LiNaCsSb (space group P21/m) by ML-G0W0 with spin-orbit coupling → estimated energy gap 1.5 eV
Si0.38Ti0.27Al0.22Zr0.13O1.89 glass by ML-r2SCAN+rVV10 (remark: a learned potential made the glass) → mass density 3.2 g/cm³
CuTeSe2 (space group P63/mcm) by ML-r2SCAN+rVV10 → compression modulus 60 GPa
Rh3OsCa2 (space group Cmmm) by ML-r²SCAN → E_f -0.2 eV/atom
RuIrCa2Sr2Ba2O10 (space group P2/m) by ML-HSE → estimated energy gap 1.2 eV
Li(110) on top of YVO4(100) (zircon type) by ML-r2SCAN+rVV10 with HSE06 band edges → n-type SBH 0.2 eV
AlZnAu6Sr2 (space group C2/m) by ML-r²SCAN → E_f -0.6 eV/atom
AgMn (space group P4/nmm), (100) surface by ML-r²SCAN → surface energy σ 1.3 J m⁻²
HfTiW2O10 (space group P21) by ML-r²SCAN → rigidity modulus 55 GPa
V3Pt on 4H-SiC(0001) by ML-r²SCAN → interface energy 1.8 J m⁻²
TiMg2O4 (space group Ima2) by ML-r2SCAN, quasi-harmonic to first order → r2SCAN-calculated average linear thermal expansivity at T = 300 K 9 10⁻⁶/K
SrNi4Ta (space group P4/nmm) by ML-r²SCAN → estimated energy gap 0.0 eV